Surrogate-model predictions

{"compound": "Co2FeAl(110) [Fm-3m] covered by Nb3Si2(110) [P4/mbm]", "method": "ML-predicted r²SCAN+rVV10", "work of interfacial separation [J m-2]": 4.2}
{"compound": "ZrSe3(001) [P2_1/m] covered by YAlO3(001) [Pnma]", "method": "ML-predicted r²SCAN+rVV10", "work of interfacial separation [J m-2]": 0.44}
{"compound": "SrSb2O6(10-12) [P-31m] covered by RbCl(100) [Fm-3m]", "method": "ML-predicted r²SCAN+rVV10", "work of interfacial separation [J m-2]": 0.48}
{"compound": "MoO2(100) [P4_2/mnm] covered by Pm(0001) [P6_3/mmc]", "method": "ML-predicted r²SCAN+rVV10", "work of interfacial separation [J m-2]": 3.33}
{"compound": "WS2(0001) [P6_3/mmc] covered by BaMgF4(010) [Cmc2_1]", "method": "ML-predicted r²SCAN+rVV10", "work of interfacial separation [J m-2]": 0.3}
{"compound": "NiB(010) [Cmcm] covered by V2AlC(0001) [P6_3/mmc]", "method": "ML-predicted r²SCAN+rVV10", "work of interfacial separation [J m-2]": 4.65}
{"compound": "YRh2(100) [Fd-3m] covered by LaRu2(100) [Fd-3m]", "method": "ML-predicted r²SCAN+rVV10", "work of interfacial separation [J m-2]": 4.12}
{"compound": "HfTe2(0001) [P-3m1] covered by V3Ge(111) [Pm-3n]", "method": "ML-predicted r²SCAN+rVV10", "work of interfacial separation [J m-2]": 1.97}
{"compound": "CoSn(0001) [P6/mmm] covered by Be(0001) [P6_3/mmc]", "method": "ML-predicted r²SCAN+rVV10", "work of interfacial separation [J m-2]": 3.86}
{"compound": "lithium niobate-type LiTaO3(10−10)–Ce(111) interface", "method": "ML-predicted r²SCAN+rVV10", "remark": "this method failed a lab check: a work of adhesion's change between two substrates", "work of separation (WoS) [J m-2]": 1.86}
{"compound": "La-ended X1 oxyorthosilicate-type La2SiO5(010)–Na(110) interface", "method": "ML-predicted r²SCAN+rVV10", "remark": "this method failed a lab check: a work of adhesion's change between two substrates", "work of separation (WoS) [J m-2]": 0.49}
{"compound": "Fm-3m Ni(111) on P63mc GaN(0001)A", "method": "ML-predicted r²SCAN+rVV10", "remark": "this method failed a lab check: work of separation", "work of interfacial separation [J m-2]": 3.42}